Estimates, from a fitted model

For each compound: ML-estimated hardness [GPa]; ML-estimated thermal conductivity [W/mK]; ML-estimated energy of formation [eV/atom]; ML-estimated highest phonon frequency [cm⁻¹]
intermetallic Ni₀.₉Cr₀.₁ | 1.75 44.1 -0.01 287
titanium rhodium germanide (Ti₄Rh₇Ge₆) | 8.7 4.56 -0.8 319
strontium telluride (SrTe₄) | 1.02 6.9 -0.75 145
TbMgPd | 3.69 14.5 -0.69 233
strontium magnesium nitride (Sr₀.₀₂Mg₂.₉₈N₂) | 9.8 8.5 -0.9 638
hafnium niobium carbide (HfNbC₂) | 25.6 33.9 -1.0 645
holmium chromium boride (HoCrB₄) | 24.9 12.4 -0.71 851
intermetallic PrFe₁₂ | 6.2 14.6 0.00 337